ML-r2SCAN+U gives a neutral O vacancy in Er2Ru2O7 (P31) (O-rich) a defect formation enthalpy ΔHf of 3.53 eV. ML-r2SCAN meta-GGA predicts that a neutral V vacancy in NdVO4 (I41/amd) (V-rich) has a defect formation enthalpy ΔHf of 13.75 eV. ML-r2SCAN meta-GGA gives a neutral N vacancy in ZnAl2SnN4 (P-42m) (N-rich) a defect formation enthalpy ΔHf of 2.93 eV. ML-r2SCAN meta-GGA gives a neutral palladium vacancy (V_{Pd}) in Ba4La3Pd (No. 123) (under palladium-rich conditions) a defect formation enthalpy ΔHf of 1.60 eV. ML-r2SCAN meta-GGA predicts that a neutral tin vacancy (V_{Sn}) in AgSn4 (No. 152) (under tin-rich conditions) has a defect formation enthalpy ΔHf of 0.41 eV. ML-r2SCAN meta-GGA predicts that a neutral scandium vacancy (V_{Sc}) in Au6Mn6ScSi3Ta (No. 10) (under scandium-rich conditions) has a defect formation enthalpy ΔHf of 3.06 eV. ML-r2SCAN meta-GGA gives a neutral titanium vacancy (V_{Ti}) in B10C2Ti7 (No. 187) (under titanium-rich conditions) a defect formation enthalpy ΔHf of 5.02 eV. ML-r2SCAN meta-GGA predicts that a neutral O vacancy in Sn3BiTe4O14 (Pmma) (O-rich) has a defect formation enthalpy ΔHf of 1.86 eV. ML-r2SCAN meta-GGA gives a neutral As vacancy in ScWAs3 (I4/mmm) (As-rich) a defect formation enthalpy ΔHf of 0.70 eV. ML-r2SCAN meta-GGA gives a neutral oxygen vacancy (Vac_{O}) in Ba12BiO32V7 (No. 8) (under oxygen-rich conditions) a defect formation enthalpy ΔHf of 0.69 eV. ML-r2SCAN meta-GGA predicts that a neutral rhenium vacancy (V_{Re}) in CaClO4Re (No. 12) (under rhenium-rich conditions) has a defect formation enthalpy ΔHf of 10.09 eV. ML-r2SCAN+U predicts that a neutral vanadium vacancy (Vac_{V}) in BrO3V (No. 167) (under vanadium-rich conditions) has a defect formation enthalpy ΔHf of 9.00 eV.